Properties predicted by machine learning for real and hypothetical materials (not first-principles results).

We ran ML-r2SCAN+rVV10 on neutral V_Te in Sc2GeTe (space group Cmcm, #63) (tellurium chemical potential at its upper limit) and found that its defect formation energy is 3.84 eV.
When a (01-12) slab of AgScS2 (space group R-3m, #166) (from the bulk band edges) is calculated with ML-HSE, the ionization potential is 6.40 eV.
We ran ML-r2SCAN with HSE06 band edges on Ca_Sb in ordered Sr0.5Ca0.5Sb2O6 (space group Cc, #9) (defect formation energy minimized over growth conditions) (remark: further charges may be stable) and found that its formation energy for EF in the middle of the band gap is 5.44 eV.
When the (001) surface of Sc6Ag2Al (space group Immm) is calculated with ML-BEEF-vdW, on RPBE's structures, the ΔE_HCOO* (BEEF-vdW) is -3.88 eV.
When Y4GeSSe2 (space group P2/m, #10) is calculated with ML-r2SCAN+rVV10, the free-carrier plasma frequency is 4.18 eV.
We ran ML-r2SCAN+rVV10 on Ba3ZnSnSe4S2 (space group P21/m) and found that its effective hole mass is 0.95 m₀.
We ran ML-r2SCAN+rVV10 with HSE06 band edges on VSe2/h-BN monolayer (remark: this method failed a lab check) and found that its electron injection barrier is 3.90 eV.
We ran ML-r²SCAN on a (10-11) slab of Ge5Co2 (space group P63/mmc, #194) and found that its E_vac − EF is 4.58 eV.
When ZrTiPd (space group P4/nmm, #129) is calculated with ML-r²SCAN, the free-carrier plasma frequency is 3.99 eV.
When a film of FeSn on O-terminated diamond (111) is calculated with ML-r2SCAN with HSE06 band edges (remark: this method failed a lab check), the electron injection barrier is 3.93 eV.
We ran ML-r2SCAN+rVV10 on a bilayer of NbCoTe2 (remark: this method failed a lab check) and found that its separation energy per unit area is 0.372 J m⁻².
When a Rh (111) coating on C (110) (diamond structure) is calculated with ML-r2SCAN+rVV10 with HSE06 band edges, the electron injection barrier is 4.16 eV.
We ran ML-r²SCAN on Mg2HgTe3 (space group P61, #169) and found that its shear modulus is 13.3 GPa.
When LiP (space group P21/c) is calculated with ML-r²SCAN, the bulk modulus is 41.4 GPa.
When Ni3WO6 (space group P-1, #2) is calculated with ML-r²SCAN, the ε∞ is 5.61.
We ran ML-HSE on C26H28O2S4 (space group P-1, #2) and found that its ε∞ is 3.09.
We ran ML-HSE06+D3 on KCdAlAs2 (space group Pnma) and found that its predicted bandgap is 1.27 eV.
When amorphous 94.7ZnO–5.3In2O3 (mol%) is calculated with ML-r2SCAN+rVV10 (remark: a learned potential made the glass), the energy of formation is -1.55 eV/atom.
We ran an ML model of a dielectric-dependent hybrid+SOC on PbZr0.25Ge0.75O3/LaAlO3 on BaTiO3(001) (remark: this method failed a lab check) and found that its ΔEv (PbZr0.25Ge0.75O3 relative to LaAlO3) is 0.68 eV.
We ran ML-r²SCAN on amorphous 69.9Ta2O5–23SiO2–7.1Al2O3 (mol%) (remark: a learned potential made the glass) and found that its dielectric constant κ (static) is 14.4.
When a-Si0.71Sc0.29O1.615N0.16 is calculated with ML-r²SCAN (remark: a learned potential made the glass), the ΔEf is -2.92 eV/atom.
We ran ML-r2SCAN with HSE06 band edges on C on O's site in CdV2O6 (space group C2/m) (in the growth that favours it most) (remark: further charges may be stable) and found that its formation energy for EF in the middle of the band gap is 4.17 eV.
When LaMg2Sn2 (space group P-6m2, #187) is calculated with ML-r²SCAN, the formation energy per atom is -0.50 eV/atom.
When a (111) slab of Pt2CoTi (space group P4/mmm, #123) is calculated with ML-r²SCAN, the E_vac − EF is 4.95 eV.